Estimates, from a fitted model

Columns: ML-estimated average volume per atom [Å³]; ML-estimated bulk modulus [GPa]
NaPrBP2HO9 is 11.5, 76
Dy2Nb6TeMo2O22 is 13.8, 125
Na2Ca2As3NO9 is 14.0, 54
I4/mcm CrMn4PB2 is 10.0, 179
P63/m CCaF2O3Zn is 11.1, 75
KZnH10Ru2C4O22 is 11.4, 21.1
Eu2Ca2ZnPtO8 is 12.8, 140
P21/c Nb2Ir2S9 is 18.9, 60
Ba6Pd6Na5Ni9O29 is 13.0, 100
Y2Si17 is 18.2, 92
HgS2Pb2Cl2 is 26, 30.9
TeH6Nb2I2 is 18.7, 18.2
R-3m K2CoSe2S6 is 25, 19.5
Ca3Zn2P2H4SiO14 is 10.3, 84
AlPH12C3 is 10.7, 8.4
CsBaFeBr5 is 35, 15.5
NaTi7H5SO5 is 10.0, 128
Ba2CaNbO6 is 15.1, 123
SrTiSiO5 is 12.2, 120
HoTlTe2O7 is 14.5, 88
Au2H3C4SN2F is 13.7, 15.5
K3CrS4Cl is 27, 19.0
KRbPtH9 is 14.0, 14.5
RbHo2Cu3O5 is 15.9, 97